Neural-network predictions for known or invented materials (not simulated directly).

We ran ML-r2SCAN on amorphous Fe82Zn5P13 (remark: a learned potential made the glass) and found that its ρ is 7.30 g cm⁻³.